Values estimated by a neural network for materials that may not exist.

When ZrScCoO5 in P21 (300 K) is calculated with ML-r²SCAN+U, the monoisotopic lattice thermal conductivity is 6 W/mK.

When Sr5TeSe4 in I-4m2 is calculated with ML-r²SCAN+rVV10, the isotopically pure average lattice thermal conductivity at 300 K (r2SCAN, BTE) is 6 W/mK.